formula; space group; method; predicted band gap E_g [eV]
Cu₂Sr₂GeO₅; C222, #21; ML-DFT-r2SCAN; 1.3